These calculated values have been blurred a little, so none is exact

## indium phosphide (space group F-43m, no. 216), migration of the As interstitial, zinc-blende, singly positive
approximate hybrid DFT (HSE06) results
remark: The lowest form's or the saddle's largest moves, in the smaller cell and then in HSE06, add up to over 0.8 Å, so HSE06's value is less sure
migration barrier (in all three dimensions): 0.96 eV

## SrTiO3 (space group I4/mcm), S migration by the interstitial mechanism, tetragonal, charge +2
approximate DFT (r2SCAN) results
migration barrier (in all three dimensions): 1.4 eV

## HfO2 (space group Pca21), Pd migration by the interstitial mechanism, polar orthorhombic, charge 0
approximate hybrid DFT (HSE06) results
migration barrier (along [0 0 1]): 1.04 eV

## nickel (space group Fm-3m, no. 225), vacancy-assisted diffusion of substitutional Mn on Ni sites, fcc
approximate DFT (r2SCAN) results
migration barrier (in all three dimensions): 1.26 eV

## Al2O3 (space group R-3c), S migration by the vacancy mechanism, corundum, on O's site, paired with a vacancy of O, charge +2
approximate DFT (r2SCAN) results
migration barrier (in all three dimensions): 2.13 eV

## cadmium telluride (space group F-43m, no. 216), migration of the Pt interstitial, zinc-blende, net charge 0
approximate DFT (r2SCAN) results
migration barrier (in all three dimensions): 0.66 eV

## BN (space group F-43m), Ru migration by the interstitial mechanism, zinc-blende, charge +1, unpaired electrons: 1
approximate hybrid DFT (HSE06) results
migration barrier (in all three dimensions): 2.25 eV

## silica (space group P3_221, no. 154), migration of the Al interstitial, α-quartz, singly positive
approximate hybrid DFT (HSE06) results
migration barrier (along [0 0 1]): 0.53 eV

## molybdenum (space group Im-3m, no. 229), vacancy-assisted diffusion of substitutional Zn on Mo sites, bcc
approximate DFT (r2SCAN) results
migration barrier (in all three dimensions): 2.18 eV

## gallium antimonide (space group F-43m, no. 216), migration of the P interstitial, zinc-blende, singly negative
approximate DFT (r2SCAN) results
remark: The final single points moved r2SCAN's barrier by +0.25 eV, so it depends on the k-points, or on which electronic state a run finds
migration barrier (in all three dimensions): 1.04 eV

## ZnTe (space group F-43m), Sc migration by the vacancy mechanism, zinc-blende, on Zn's site, paired with a vacancy of Zn, charge -1
approximate hybrid DFT (HSE06) results
migration barrier (in all three dimensions): 1.47 eV

## AlAs (space group F-43m), Cl migration by the interstitial mechanism, zinc-blende, charge +1
approximate DFT (r2SCAN) results
migration barrier (in all three dimensions): 1.74 eV

## yttrium oxide (space group Ia-3, no. 206), migration of the In interstitial, bixbyite, singly positive
approximate hybrid DFT (HSE06) results
migration barrier (in all three dimensions): 1.08 eV

## SiGe (space group F-43m, no. 216), migration of the Au interstitial, ordered zinc-blende, singly positive
approximate DFT (r2SCAN) results
migration barrier (in all three dimensions): 0.36 eV

## molybdenum disulfide (space group P6_3/mmc, no. 194), migration of the Zr interstitial, bulk 2H, doubly positive, unpaired electrons: 2
approximate DFT (r2SCAN) results
remark: r2SCAN's barrier changed by -0.22 eV from the smaller supercell to the larger, so it may not be converged in the cell's size; The lowest form's or the saddle's largest moves, in the smaller cell and then in HSE06, add up to over 0.8 Å, so HSE06's value is less sure
migration barrier (within the (0 0 1) plane): 1.37 eV

## IGZO (space group P2/m, no. 10), migration of the Sn interstitial, ordered crystalline, net charge +4
approximate hybrid DFT (HSE06) results
remark: In r2SCAN a form with the displaced host atom further from the guest, or the host further rearranged, lies up to 0.9 eV below the lowest compact form
migration barrier (along [0 1 0]): 1.92 eV